# Predictions of a model fitted to DFT for known or invented materials (not first-principles results)

With ML-HSE06 + SOC, we obtain for CdTe/Hg0.3125Zn0.5625Cd0.125Te on CdTe(110) (remark: this method failed a lab check) a CBO (Hg0.3125Zn0.5625Cd0.125Te − CdTe) of -0.4 eV.

Calculations on the CdSTe (Te fraction 0.125)/MgSSe (Se fraction 0.625) heterojunction (substrate: Zn0.625Cd0.375Se(001)) with ML-HSE06 + SOC (remark: this method failed a lab check) yield a CBO (MgS0.375Se0.625 − CdS0.875Te0.125) of 1.3 eV.